Q: What does ML-r2SCAN give for KTi4As4PdRh9 (space group #5)?
A: The predicted band gap is 0.00 eV.